A fitted model's guesses for known or invented materials:

Formula & Theory & Remark & Static dielectric constant \\
\hline
a-Sb₃₆Si₁₀Te₅₄ & ML-r2SCAN meta-GGA & a learned potential made the glass & 29 \\